Estimates, from a fitted model

Columns: ML-estimated lattice constant c [nm]; ML-estimated average volume per atom [Å³]
NdCu2Si2C [P4/mmm] | 0.723, 14.95
YVSi$_3$ [P6$_3$/mmc] | 0.629, 16.25
Li$_{14}$Cr$_2$P$_8$O [P$\bar{3}$] | 0.681, 14.68
HoCuSeO [P4/nmm] | 0.834, 16.32
PrB2Cu2 [I4/mmm] | 0.937, 13.68
Ge3Pt2 [P63/mmc] | 1.287, 17.18
BaFe$_{1.92}$Co$_{0.08}$As$_2$ [I4/mmm] | 1.357, 20.4
BaPr$_2$ZnO$_5$ [I4/mcm] | 1.109, 14.94
LuVCr$_{11}$ [I4/mmm] | 0.735, 13.27
La$_4$Cu$_6$W$_9$O$_{36}$ [R3c] | 1.227, 13.50
BaHgPb [P6$_3$/mmc] | 0.910, 33.6
EuGeIn [P6$_3$/mmc] | 0.871, 26.4
LuTiSb [I4/mmm] | 1.194, 22.4
SmBaSi4N7 [P63mc] | 0.904, 12.10
CeSi$_2$In [I4$_1$/amd] | 1.498, 21.8
Mg$_{0.82}$Al$_{0.405}$Si$_{0.62}$Ge$_{0.155}$O$_3$ [R$\bar{3}$] | 0.941, 9.58
Na3AuO3 [P63/m] | 0.518, 14.45
SmTlS2 [P63/mmc] | 2.024, 26.7
TbHF$_4$ [I4$_1$/a] | 1.018, 11.48
Hf$_{0.23}$Li$_{0.69}$Se [P$\bar{6}$m2] | 0.697, 20.7
Te$_{0.7}$Ti$_{0.3}$Cl$_2$ [P$\bar{3}$m1] | 0.874, 29.2
Ge$_2$W$_5$O$_{16}$ [I4/mmm] | 0.929, 11.79
HfAlRu [P-62m] | 0.4022, 16.52
Mg$_3$MnCoO$_6$ [R$\bar{3}$c] | 1.131, 9.76
Ca$_{0.1}$Sr$_{0.9}$Ni$_2$V$_2$O$_8$ [I4$_1$cd] | 1.081, 12.01
LiI$_{0.8}$Br$_{0.2}$ [P6$_3$mc] | 0.862, 29.8
ZnBrH$_4$NO$_4$ [P6$_3$] | 0.715, 11.90
Al$_2$BaB$_2$O$_6$F$_2$ [I4$_1$/amd] | 1.886, 13.48
Nd$_2$Si$_{2.5}$In$_{0.4}$O$_{3.5}$N$_{3.6}$ [P$\bar{4}$2$_1$m] | 0.557, 13.32
TmPtAl4Ge2 [P4/mmm] | 1.821, 18.80
Zn(PS3)2 [P42/mnm] | 1.008, 23.2
CoMnN$_2$ [R$\bar{3}$m] | 1.019, 9.70